Estimates for ideal, clean interfaces

* MoSi2(110) [I4/mmm] deposited on HfB12(111) [Fm-3m]: surrogate r²SCAN+rVV10 work of separation W_sep 4.3 J/m^2
* Y(0001) on VC(110) (rock salt structure): surrogate r²SCAN+rVV10 (remark: this method has passed no lab check, and failed one on pairs that react) work of separation W_sep 4.43 J/m^2
* Ca(100) [Fm-3m] deposited on Ba5Sb4(100) [Cmce]: surrogate r²SCAN+rVV10 (remark: this method failed a lab check: work of separation) work of separation W_sep 1.15 J/m^2
* BaTiO3(11-20) [R3m] deposited on Ca3WO6(10-1) [P21/c]: surrogate r²SCAN+rVV10 work of separation W_sep 2.3 J/m^2
* Fm-3m KI(110) on Fm-3m KCl(110): surrogate r²SCAN+rVV10 work of separation W_sep 0.22 J/m^2
* Sn(101) [I41/amd] deposited on ZrSi(010) [Cmcm]: surrogate r²SCAN+rVV10 work of separation W_sep 1.57 J/m^2
* Sm(0001) [P63/mmc] deposited on LaRh2(111) [Fd-3m]: surrogate r²SCAN+rVV10 work of separation W_sep 2.55 J/m^2
* W(110) [Im-3m] deposited on NaH(100) [Fm-3m]: surrogate r²SCAN+rVV10 (remark: this method failed a lab check: work of separation) work of separation W_sep 0.87 J/m^2